Approximate values: calculated results with some random noise added.

Here the hole barrier for TiSi2(010) (Cmcm) on orthorhombic MgTi2O5(110) (remark: this method failed a lab check: a barrier's change between two metals on one substrate) is given by approximate r2SCAN+rVV10 with HSE06 band edges as about 3.6 eV.
For Al on Mg's site next to Sc on Mg's site in MgO (Fm-3m) (remark: at or just beyond a band edge in HSE06), the transition level above valence band (+1/0) at the approximate DFT (r2SCAN) level of theory is 5.45 eV.
For C on O's site next to Ga on In's site in bixbyite In2O3 (Ia-3), approximate hybrid DFT (HSE06) gives the binding energy (positive if they attract) (between neutral defects) as about 1.16 eV.
At the approximate DFT (r2SCAN) level, the upper bound on the migration barrier (within the (0 1 0) plane) for As_i migration in polar orthorhombic HfO2 (Pca21, q = -1) is about 1.2 eV.
Within the approximate HSE06 + spin-orbit coupling approximation, the electron barrier from the first layer into the second for the GaAs0.1875P0.8125/GaAs interface, strained to GaAs (001) takes the value -0.19 eV.
For the shift of the electron barrier of Se substituting for Si in atomic plane 4 of the interface between amorphous Ti0.33(Si,Ge)0.67 and Si0.5Ge0.5 (site 1, coordinated by 1 Ge and 3 Si, sample 2), approximate r2SCAN (VASP, unrelaxed) yields about -0.90 eV.
The short answer is that the approximate DFT (r2SCAN) lowest energy found relative to the nearest pair (charge +1, 3.15 Å apart) for the complex formed by a vanadium atom occupying a silicon lattice site and silicon on the carbon site in 4H-SiC is 0.79 eV.
What does approximate DFT (r2SCAN) give for the vacancy formation energy of Cr migration by the vacancy mechanism in Rh (Fm-3m, fcc, on Rh's site, paired with a vacancy of Rh)? about 1.81 eV.
Property: conduction offset (film less substrate); system: chalcopyrite AgInTe2(001) on top of tetragonal Sr4P2O(001); approximate r2SCAN+rVV10 with HSE06 band edges value: -0.82 eV.
